compound & space group & case & method & result \\
\hline
CsBi2Cl7 & P-1 & - & ML-r2SCAN+rVV10 & isochoric specific heat capacity (298 K) 0.299 kJ/(kg K) \\
RuSe2 & Pnnm & - & ML-r²SCAN & bulk modulus divided by modulus of rigidity 1.51 \\
Pd6AlSn & P4/mmm & - & ML-r²SCAN & C11 211 GPa \\
MgF2 & P21/c & - & ML-PBEsol+U & electronic part of the polarisability (αel) 2.49 Å³ per formula unit \\
Cu5Au2O8 & I4/mmm & - & ML-r²SCAN & vib. free energy (298 K) 30 meV per atom \\
C10H14Cl4 & P21 & - & ML-r2SCAN+rVV10 & zero-point vibrational energy (ZPVE) 209 meV per atom \\
La2CoLi2 & C2/m & - & ML-r²SCAN & ħω_p,min 1.79 eV \\
Mn2RhNi & I4/mmm & - & ML-r²SCAN & fractional change in magnetic moment per fractional change in volume 0.66 \\
Li3Cu2Al5S10 & I-42d & at 300 K & ML-r²SCAN & κ-weighted median phonon relaxation time 33.8 ps \\
Fe3Ga2Zr & Ibam & - & ML-r²SCAN & bulk resistivity × electron mean free path 19.7 ×10⁻¹⁶ Ω m² \\
Ba3CaTc2N6 & P-3m1 & - & ML-r²SCAN & hole effective mass mh* in the (001) plane 1.85 mₑ \\
Ni3Sn2ZrO9 & P-3m1 & at a temperature of 300 K & ML-r²SCAN & heat-capacity-weighted anharmonic linewidth (% of frequency) 1.77 \\
Li3VO4 & Imm2 & - & ML-r²SCAN & maximum piezoelectric energy-harvesting figure of merit (FOM) 5.55 GPa \\
K4Rb2Ge3O9 & P321 & - & ML-r²SCAN & VB1–VB2 splitting 0.001 eV \\
ZnP2 & P43212 & - & ML-r2SCAN + spin-orbit coupling & bandgap (r2SCAN, SOC included) 1.65 eV \\
Cd0.4375Hg0.5625S/Mg0.0625Cd0.9375Te interface, strained to Hg0.625Mg0.375Te (001) & - & - & ML-HSE06 + spin-orbit coupling & estimated bandgap of the second layer 1.33 eV \\
Sr2CdAuN & P4 & - & ML-r2SCAN+rVV10 & interband imaginary permittivity ε″ at 0.5 eV 35.8 \\
Mn8W3SeCl8O12 & P21/m & - & ML-r2SCAN+U+rVV10 shifted to the HSE06 gap & direct absorption coefficient at 589 nm 0.0 per μm \\
Cs3CuTi2O6 & P1 & - & ML-r²SCAN & cohesive energy Ec 5.16 eV/atom \\
Hf2Mg7Al3 & P2/m & - & ML-r²SCAN & reflectance at 650 nm 62.2 % \\
CaSrNiWO6 & F-43m & - & ML-r2SCAN+U & frequency of the highest phonon mode 899 cm⁻¹ \\
Ba3UO2(TeO3)4 & P21212 & - & ML-r²SCAN & mh* (DOS) 6.7 mₑ \\
Ca2CoPt9 & P4/mmm & - & ML-r²SCAN & atomisation energy per atom including spin-orbit effects 5.04 eV/atom \\
Ti5Rh6Ga & Immm & - & ML-r²SCAN & interband imaginary permittivity ε″ at 0.75 eV 40.9 \\